- Ag3Sc3US8 (R-3m): ML-r2SCAN+rVV10 ΔE to next VB (same spin) 0.026 eV
- Cs2MnF6 (Fm-3m): ML-r2SCAN+U ΔE to next VB (same spin) 0.000 eV
- MnAl2Sb2(AsO4)6 (P21/c): ML-r2SCAN+U ΔE to next VB (same spin) 0.003 eV
- K3Fe3OsO8 (R-3m): ML-r²SCAN ΔE to next VB (same spin) 0.155 eV
- RbVGeCl6 (C2): ML-r2SCAN+U+rVV10 ΔE to next VB (same spin) 0.205 eV
- C12H11N2O8V (P21/m): ML-r2SCAN+rVV10 ΔE to next VB (same spin) 0.010 eV
- K2BaPuF8 (I-4m2): ML-r²SCAN ΔE to next VB (same spin) 0.027 eV
- NaCeEuH6 (P3): ML-r²SCAN ΔE to next VB (same spin) 0.010 eV
- K2Na2Eu4V2O13 (C2/c): ML-r²SCAN ΔE to next VB (same spin) 0.000 eV
- RaFePbF6 (C2/c): ML-r2SCAN+U ΔE to next VB (same spin) 0.008 eV
- Ba2DyMoO6 (C2): ML-r2SCAN+U ΔE to next VB (same spin) 1.670 eV
- BaCu(AsO4)Cl (P212121): ML-r²SCAN ΔE to next VB (same spin) 0.001 eV
- Cs2LiVCl6 (P-3m1): ML-r2SCAN+rVV10 ΔE to next VB (same spin) 0.010 eV
- CuGa2AsSe2 (Pbca): ML-r2SCAN+rVV10 ΔE to next VB (same spin) 0.005 eV
- Ag2Sc2PuS6 (C2/m): ML-r2SCAN+rVV10 ΔE to next VB (same spin) 0.140 eV
- AgCo4O8 (R-3m): ML-r2SCAN+U ΔE to next VB (same spin) 0.075 eV
- Li2InCrSe4 (P2/m): ML-r²SCAN ΔE to next VB (same spin) 0.038 eV
- LiCr2Br6 (Pc): ML-r2SCAN+U ΔE to next VB (same spin) 0.087 eV
- Ca2CrF8 (P-1): ML-r2SCAN+U ΔE to next VB (same spin) 0.079 eV
- Na4MnHgF12 (P-42m): ML-r²SCAN ΔE to next VB (same spin) 0.027 eV
- TlCoRbCl6 (P2221): ML-r2SCAN+U+rVV10 ΔE to next VB (same spin) 0.002 eV
- Sr4Hf3IrO12 (P4/m): ML-r²SCAN ΔE to next VB (same spin) 0.030 eV
- BaCoV2O8 (P-3): ML-r2SCAN+U ΔE to next VB (same spin) 0.010 eV
- LiFeSe2 (P1): ML-r2SCAN+rVV10 ΔE to next VB (same spin) 0.164 eV
- K4NpPu3S8 (R-3m): ML-r2SCAN+rVV10 ΔE to next VB (same spin) 0.037 eV
- K2OsBr4F2 (P-3m1): ML-r2SCAN+rVV10 ΔE to next VB (same spin) 0.520 eV
- K2Ca2Np2PoO10 (Cc): ML-r²SCAN ΔE to next VB (same spin) 0.077 eV
- CaMn2V4Zn2O14 (P-1): ML-r2SCAN+U ΔE to next VB (same spin) 0.036 eV
- Na2LiCr3F12 (R-3m): ML-r2SCAN+U ΔE to next VB (same spin) 0.023 eV
- Li2NiNpF8 (I-4): ML-r²SCAN ΔE to next VB (same spin) 0.014 eV
- BaCu(SO3)2 (I222): ML-r²SCAN ΔE to next VB (same spin) 0.153 eV
- Ra2FeNpO6 (Fm-3m): ML-r2SCAN+U ΔE to next VB (same spin) 0.343 eV